Estimates for ideal, clean interfaces

Task: estimate the estimated r2SCAN+rVV10 result for PtIn2(111) grown on MgAu(100).
Answer: interfacial work of separation 1.73 J m-2